# Approximate values from a learned model

NaSr₂BiO (space group P4/mmm) / ML-r²SCAN+rVV10 / electron band mass 0.149 m_0
KNd₂S₃(101̄1) surface (space group P6₃/mmc) / ML-r2SCAN meta-GGA / workfunction 2.57 eV
Hf3Ge (space group P42/n) / ML-r2SCAN meta-GGA / plasma energy ħω_p 1.68 eV
BaSnS₃ (space group Pnma), point defect Bi(Ba), in the growth that favours it most / ML-r²SCAN+rVV10 with HSE06 band edges (remark: further charges may be stable) / formation energy ΔEf with the Fermi level at the center of the bandgap -0.10 eV
Rb₂Sn₄TeCl₈ (space group I4/m) / ML-HSEsol / static dielectric constant ε0 15.9
Ga(010) on Si₃N₄(101̄0) (β-silicon nitride type) / ML-r²SCAN+rVV10 with HSE06 band edges / Schottky barrier height for electrons 3.30 eV
amorphous HfSiO₄ with a PtTl overlayer / ML-r2SCAN meta-GGA (remark: a learned potential made the glass; this method failed a lab check) / EWF 4.26 eV
amorphous GeS (atomic ratio Ge:S = 83:17) / ML-r²SCAN+rVV10 (remark: a learned potential made the glass) / ΔEf 0.09 eV per atom
bilayer Ge2Bi2S5 / ML-r²SCAN+rVV10 (remark: this method failed a lab check) / interfacial work of separation 0.295 J/m^2
H2Mg30Zn8O39 (space group Cmmm), neutral O vacancy, O-rich / ML-r2SCAN meta-GGA / E_form 5.22 eV
Pt₈Sb(101) surface (space group I4/mmm) / ML-r²SCAN+rVV10 / surface energy 1.81 J/m^2
Li₁₁TiBi₅ (space group Cm), neutral point defect V(Bi), Bi-rich / ML-r2SCAN meta-GGA / E_form 2.56 eV
PbZr0.5Ti0.5O3/LaScO3 on LaGa0.25In0.75O3(001) / an ML model of a dielectric-dependent hybrid with spin–orbit coupling (remark: this method failed a lab check) / CBO (LaScO₃ relative to PbZr₀.₅Ti₀.₅O₃) 2.10 eV
SrZn3(CO3)4 (space group R-3) / ML-r2SCAN meta-GGA (remark: without LO-TO splitting) / highest optical phonon frequency at Γ 1473 1/cm
Sn₂GeO₄ (space group P2₁/c), point defect Oᵢ, in the growth that favours it most / ML-r²SCAN with HSE06 band edges (remark: further charges may be stable) / formation energy ΔEf with the Fermi level at the center of the bandgap 1.27 eV
TaNb3Fe4N4 (space group R-3m) / ML-r2SCAN meta-GGA / predicted energy gap 0.00 eV
tetragonal LaOBr(001) on a cubic BaO(100) substrate / ML-r²SCAN+rVV10 with HSE06 band edges / VBO (LaOBr relative to BaO) -3.40 eV
amorphous Al70Sb30 oxide / ML-r2SCAN meta-GGA (remark: a learned potential made the glass) / formation energy E_f -2.67 eV per atom
Ta₂CTeSe(101̄2) surface (space group P3m1) / ML-r²SCAN+rVV10 / workfunction 4.63 eV
amorphous GeTeSe (atomic ratio Ge:Te:Se = 33:10:57) / ML-r2SCAN meta-GGA (remark: a learned potential made the glass) / zero-frequency dielectric constant 10.8
amorphous In16Sb32Sn21Se31 / ML-r²SCAN+rVV10 (remark: a learned potential made the glass) / Young's modulus 33.1 GPa
HfCuAl2 (space group R32), (21-31) surface / ML-r2SCAN meta-GGA / workfunction 4.13 eV
Mg₇Sn₂Bi₂ (space group Cmmm), point defect V(Mg) / ML-DD-RSH-CAM (remark: further charges may be stable) / (0/−1) acceptor level above the valence band 0.00 eV
SiGe (56.25% Ge)–SiGe (25% Ge) heterointerface grown on Si(110) / ML-HSE06 with spin–orbit coupling (remark: this method failed a lab check) / CBO (Si₀.₇₅Ge₀.₂₅ relative to Si₀.₄₃₇₅Ge₀.₅₆₂₅) -0.06 eV